Ba3BiP (Pnma) was studied in ML-r2SCAN+rVV10, where its mean lattice thermal conductivity with one isotope of each element at 300 K by the Boltzmann equation in r2SCAN equals 0.6 W/(m K). In2MgTe4 (I-4) was studied in ML-r2SCAN+rVV10, where its mean lattice thermal conductivity with one isotope of each element at 300 K by the Boltzmann equation in r2SCAN equals 3.1 W/(m K). NbW3P6O24 (P1) (T = 300 K) was studied in ML-r2SCAN+U, where its isotopically pure lattice thermal conductivity equals 1.6 W/(m K). Within ML-r2SCAN, GaHgTlF6 (P312) (temperature: 300) is found to have a mean lattice thermal conductivity with one isotope of each element at 300 K by the Boltzmann equation in r2SCAN of 0.7 W/(m K).